Estimates, from a fitted model

Columns: ML-estimated total thermal conductivity [W/(m K)]; ML-estimated α_L [ppm/K]; ML-estimated Debye temperature θ_D [K]; ML-estimated formation energy [eV/atom]
Ge₀.₈₅Sn₀.₁₅S: 0.92 13 255 -0.37
Mg₇TiNi₂Mo₃O₂₀: 2.99 10 562 -2.52
AlCoPb: 11.3 14 260 -0.10
NbCoGe (F-43m): 9.2 9 466 -0.48
AuNa₃S₃: 1.00 31 212 -0.89
YCo4Sb2: 5.5 13 316 -0.41
AgBiTeO: 0.61 19 176 -0.60
RbAs₃O₈: 3.43 12 380 -1.58
Zr₀.₄₇Sc₀.₅₃O₁.₉₂₅₉: 2.89 9 644 -3.79
Y₃Ga₅S₁₂: 2.19 10 321 -1.47
Nb₄GeTe₄: 1.21 12 228 -0.53
Sr₂LaMoO₆ (#12): 1.74 10 388 -2.99
NdBi₅: 9.9 17 125 -0.38
YCoS: 4.66 11 358 -1.30
Rb₂AuCl₅: 0.71 46 138 -1.36
YbH₂O₂F: 3.22 13 411 -2.58
ZnSnAs₀.₄P₁.₆: 3.64 7.3 335 -0.29
ScAlSiO: 13.4 10 567 -1.73
HoFe₄As₁₂: 2.79 11 414 -0.37
B₀.₀₃C₀.₉₇: 533 2.6 1668 0.01
Tl₃SbO₃: 0.82 20 136 -0.96
Sr₂H₇C₅O₈: 1.56 21 336 -1.27
HfSiS₄ (#141): 3.25 7.5 336 -1.31
AgPSe₂: 0.76 18 179 -0.14
CaGa₂P₂: 6.9 11 393 -0.83
FeHS₂ (#31): 6.2 15 287 -0.41
ZrFe4Ge12: 4.08 14 414 -0.18
Sb₇O₃: 1.76 15 224 -0.65
Fe₃Si₂Te₆: 1.92 14 184 -0.21
KAg₅Se₃: 0.250 27 160 -0.37
Cs₃Mg₄In₂Sb₃Se₁₃: 0.53 18 164 -0.96
Mg₂Ge₀.₈₂Si₀.₁₈ (#225): 3.83 15 493 -0.34